# Machine-learning estimates for materials that may not exist (not calculations)

Calculations on non-crystalline Ta0.59Hf0.33Si0.08O2.29 with ML-r2SCAN with HSE06's shift (remark: a learned potential made the glass; this method failed a lab check) yield an estimated Tauc gap of 4.8 eV. Calculations on Ba5In4As2Se8 (space group P-1, #2) with ML-r2SCAN+rVV10 yield an estimated energy band gap of 1.7 eV.